- tetragonal Ga$_4$Si$_2$BiRh (#123): ML-r²SCAN+rVV10 resistivity times mean free path 15 ×10⁻¹⁶ Ω m²